Crystal, Symmetry, System, Functional, Remark, Formation energy with Fermi level in mid gap [eV]
Tl2TeSe3, P21/m, "Tl vacancy, in the growth that favours it most", ML-r2SCAN+rVV10 with HSE06 band edges, further charges may be stable, -0.03